ordered W₀.₇₅Mo₀.₂₅Re in Im3̄m, No. 229
functional: ML-DFT-r2SCAN
shear modulus: 150 GPa

CdAl₂SiAs₄ in I4̄, No. 82, (110) surface plane
functional: ML-DFT-r2SCAN
ionization energy: 5.49 eV

gallium antimonide/In₀.₅₆₂₅Ga₀.₄₃₇₅P₀.₅Sb₀.₅ heterostructure, strained to InAs₀.₆₂₅Sb₀.₃₇₅ (001)
functional: ML-HSE06 + spin-orbit coupling
remark: this method failed a lab check
conduction band step from GaSb to In₀.₅₆₂₅Ga₀.₄₃₇₅P₀.₅Sb₀.₅: -0.24 eV

CoPdTeO₆ in P3̄1c, No. 163
functional: ML-DFT-HSE06
ε∞: 5.56

P-43m Cu3TaS4(110) on Fm-3m Mg2Sn(111)
functional: ML-r2SCAN+rVV10
remark: this method failed a lab check
work of interfacial separation: 0.88 J/m^2

Ta₆W₅Sn₂ in I4/mmm, No. 139
functional: ML-DFT-r2SCAN
estimated band gap: 0.00 eV

AgMg2GaO4 in I-4
functional: ML-DFT-r2SCAN
high-frequency dielectric constant ε∞ (r2SCAN): 3.55

yttrium in Im3̄m, No. 229, dilute Pd solute
functional: ML-DFT-r2SCAN
heat of solution ΔH_sol from the pure element: -1.14 eV